Estimates for ideal, clean interfaces

ML-predicted r2SCAN+rVV10 predicts that Fm3̄m Au (100)/R3̄m Ba₃Nb₂O₈ (011̄2) (remark: this method failed a lab check: work of separation) has a work of interfacial separation of 0.55 J/m².
ML-predicted r2SCAN+rVV10 gives P6/mmm ScB2(10-11) on Fm-3m PtIn2(111) a work of interfacial separation of 1.77 J/m².
ML-predicted r2SCAN+rVV10 predicts that I4/mmm MoSi2(110) on I4/mmm TiAl3(001) has a work of interfacial separation of 3.89 J/m².
ML-predicted r2SCAN+rVV10 predicts that P2₁ HfZrO₄ (001) [ferroelectric hafnia (100)]/Pm3̄m K₃AuO (110) has a work of interfacial separation of 0.61 J/m².
ML-predicted r2SCAN+rVV10 predicts that C2/m CoGe(100) on Pca21 ZrO2(110) (remark: this method failed a lab check: work of separation) has a work of interfacial separation of 1.75 J/m².
ML-predicted r2SCAN+rVV10 predicts that Pnma Cr₃C₂ (001)/I4/mmm Pa (110) has a work of interfacial separation of 4.49 J/m².
ML-predicted r2SCAN+rVV10 predicts that Im3̄m Ta (111)/Fm3̄m CaO (100) (remark: this method failed a lab check: work of separation) has a work of interfacial separation of 1.47 J/m².
ML-predicted r2SCAN+rVV10 predicts that P63/mmc Hf3Al3C5(0001) on P4/mmm FePt(101) has a work of interfacial separation of 3.49 J/m².